Ca6HfO8 in Fm-3m, (111) surface plane, from the bulk band edges | ML-HSE06 | E_vac − E_CBM: -0.8 eV
beta-MnB4O7, (110) surface plane, from the bulk band edges | ML-HSE06 | E_vac − E_CBM: 0.7 eV
Li2Gd2TiO7 in P-1, (01-1) surface, from the bulk band edges | ML-HSE06 | E_vac − E_CBM: 2.1 eV
Zn4TeAs4S7 in P-1, (10-1) surface, from the bulk band edges | ML-HSE06 | E_vac − E_CBM: 4.0 eV
NiC4N6 in Pnnm, (010) surface plane, from the bulk band edges | ML-HSE06 | E_vac − E_CBM: 3.4 eV
BaCuScSe3 in Cmcm, (010) surface plane, from the bulk band edges | ML-HSE06 | E_vac − E_CBM: 1.2 eV
Sr4SiSe2 in P63/mmc, (10-10) surface plane, from the bulk band edges | ML-HSE06 | E_vac − E_CBM: 1.9 eV
BaGa2O4 in P212121, (010) surface plane, from the bulk band edges | ML-r²SCAN | E_vac − E_CBM: 2.7 eV
GeIn2Te4 in R-3m, (0001) surface plane, from the bulk band edges | ML-HSE06 | E_vac − E_CBM: 4.3 eV
Cu2PtO4 in I41/amd, (001) surface plane, from the bulk band edges | ML-HSE06 | E_vac − E_CBM: 5.1 eV
CaInNbO5 in C2/c, (110) surface, from the bulk band edges | ML-HSE06 | E_vac − E_CBM: 2.8 eV
Na2Pb2S3 in R-3m, (0001) surface plane, from the bulk band edges | ML-r²SCAN+rVV10 | E_vac − E_CBM: 2.0 eV